Surrogate-model predictions:

We ran ML-DFT-r2SCAN on Ba3MnAgPdAu12 (C2, monoclinic) and found that its predicted energy band gap is 0.00 eV.

We ran ML-r2SCAN+rVV10 with HSE06 band edges on As2Se3 (010) [P2_1/c] covered by Sn (101) [I4_1/amd] (remark: this method failed a lab check) and found that its Φ_Bn is 0.85 eV.

When the ThTiC2 (210) surface (Pnma, orthorhombic) is calculated with ML-DFT-r2SCAN, the r²SCAN adsorption energy of F is -2.59 eV.

We ran ML-DFT-r2SCAN on KYZrO4 (Pbcm) and found that its conduction-band effective mass is 0.93 m₀.

We ran ML-r2SCAN+rVV10 on Li2RhGe (F-43m) and found that its shear elastic modulus is 44.7 GPa.

We ran ML-r2SCAN+rVV10 on La2Bi2Te3Se3 (P-3m1, trigonal) and found that its predicted energy band gap is 1.26 eV.

We ran ML-r2SCAN+rVV10 on CuAl2 (101) [I4/mcm] grown on Cu2HgGeS4 (001) [I-42m] (remark: this method failed a lab check) and found that its W_sep is 1.07 J m⁻².

We ran ML-DFT-r2SCAN on BaCdGeTe4 (C2/c, monoclinic) and found that its r2SCAN electronic dielectric constant is 8.1.

When largely disordered AlAu on amorphous HfO2 is calculated with ML-DFT-r2SCAN (remark: a learned potential made the glass; this method failed a lab check), the eWF is 3.64 eV.

We ran ML-r2SCAN+rVV10 on the CrTaC2 (01-12) surface (R-3m, rhombohedral) and found that its E_vac − E_F is 4.26 eV.

We ran ML-HSE06 + SOC on the AlAs1−xSbx (x = 0.25)–AlxGa1−xAs (x = 0.875) heterointerface, (110) orientation, at the in-plane lattice constant of GaAs (remark: this method failed a lab check) and found that its ΔE_v (AlAs0.75Sb0.25 relative to Al0.875Ga0.125As) is 0.46 eV.

When R-3m YOF(01-12) on Pnma PrScO3(100) is calculated with ML-r2SCAN+rVV10 with HSE06 band edges (remark: 4f levels left out), the ΔE_v (YOF relative to PrScO3) is -0.57 eV.

We ran ML-r2SCAN+rVV10 with HSE06 band edges on BaO (100) [Fm-3m] covered by Cr2AlC (10-10) [P6_3/mmc] (remark: this method failed a lab check) and found that its Φ_Bn is 0.73 eV.

When the (21-30) surface plane of potassium nickel trifluoride (KNiF3) (P6_3/mmc, hexagonal) is calculated with ML-r2SCAN+U, the γ_surf is 0.64 J m⁻².

We ran ML-DFT-r2SCAN on BiHfO3F (P2_1, monoclinic) and found that its r2SCAN electronic dielectric constant is 4.41.

We ran ML-r2SCAN+rVV10 on Mg(0001) on AlN(10−10) (wurtzite structure) (remark: this method failed a lab check) and found that its W_sep is 1.52 J m⁻².